Within ML-r2SCAN, BaCaSnO4 in P21 is found to have an estimated band gap of 3.54 eV.